Within ML-HSE06, K2Tl2Se2S (11-2) (No. 12) (from the bulk band edges) is found to have an ionization energy of 4.4 eV.
Within ML-r2SCAN with HSE06's shift, Ge25In29Se46 glass (remark: a learned potential made the glass; this method failed a lab check) is found to have a predicted Tauc gap of 0.6 eV.
FrAg(NO3)2 (C2/m) was studied in ML-r2SCAN, where its mean lattice thermal conductivity with one isotope of each element at 300 K by the Boltzmann equation in r2SCAN equals 0.6 W/(m K).
Within ML-r2SCAN, a neutral germanium vacancy (V_Ge) in Ca4Ge3Si (No. 25) (in the germanium-rich limit) is found to have a defect formation energy of 1.9 eV.
Within ML-r2SCAN, Ag8InGa7O16 (No. 12) is found to have a static permittivity of 11.
MoS2 monolayer/NiTe2 was studied in ML-r2SCAN+rVV10, where its unrelaxed work of separation equals 0.3 J/m².
Within ML-r2SCAN, YZnSn2 (No. 119) is found to have a bulk modulus of 67 GPa.
A selenium vacancy (V_Se) in Ag2CdGeTeSe3 (No. 8) (at the allowed chemical potentials that minimize its formation energy) was studied in ML-r2SCAN+rVV10 with HSE06 band edges (remark: further charges may be stable), where its formation energy with Fermi level in mid gap equals 1.5 eV.
Within ML-r2SCAN, MnCo2B (No. 71) is found to have a shear modulus of 96 GPa.
Fe4SbN3 (010) (No. 70) was studied in ML-RPBE, where its adsorption energy of H by RPBE equals -0.2 eV.
Re4SiGeI18 (No. 70) was studied in ML-r2SCAN+rVV10, where its shear modulus equals 6 GPa.
Cd2SeTe(001) contacted by CaPb3 was studied in ML-r2SCAN with HSE06 band edges (remark: this method failed a lab check), where its electron barrier equals -0.4 eV.
Within ML-r2SCAN with HSE06 band edges, a nitrogen vacancy (V_N) in BeGeN2 (No. 33) (remark: further charges may be stable) is found to have a transition level above valence band (+1/0) of 3.2 eV.
Ba4Ga2Te2S5 (301) (No. 127) (from the bulk band edges) was studied in ML-HSE06, where its ionization energy equals 5.0 eV.
the junction between PbHfO3 and SrHf0.5Ti0.5O3, strained to CaHfO3 (001) was studied in an ML model of a dielectric-dependent hybrid + SOC (remark: this method failed a lab check), where its electron barrier from the first layer into the second equals 0.4 eV.
TlUTe2 (No. 194) was studied in ML-r2SCAN+rVV10, where its energy of formation equals -0.8 eV/atom.
Within ML-r2SCAN+rVV10, Ga3AsS6 (No. 2) is found to have a bulk modulus of 25 GPa.
Within ML-HSE06, Al on Zr's site in Zr3N4 (Pnma) (remark: further charges may be stable) is found to have a transition level above valence band (+1/0) of 0.1 eV.
Within ML-HSE06, ReSi4F2 (No. 87) is found to have an electronic permittivity of 7.9.
Ga(010) on CeO2(110) (fluorite type) was studied in ML-r2SCAN+rVV10 with HSE06 band edges, where its electron barrier equals 0.7 eV.
Fr2Ba2(CO3)3 (No. 199) was studied in ML-r2SCAN, where its hole mass equals 10 m_e.
Within ML-HSE06 + SOC, the junction between Hg0.125Cd0.125Mg0.75Te and Hg0.4375Cd0.5625Te, strained to Zn0.1875Cd0.8125Te (001) (remark: this method failed a lab check) is found to have a hole barrier from the first layer into the second of -0.7 eV.
Within ML-r2SCAN+rVV10 with HSE06 band edges, P42/mnm TaO2(100) on Fm-3m LiI(100) (remark: this method failed a lab check) is found to have an electron barrier of 2.8 eV.
A dilute Ti solute in Ag (P63/mmc) was studied in ML-r2SCAN, where its heat of solution from its element equals 0.6 eV.